Surrogate-model predictions

{"compound": "AlInAs2(100) [zincblende (110)]/SrBi2Ta2O9(100)", "method": "estimated r²SCAN+rVV10", "work of separation W_sep [J/m2]": 1.33}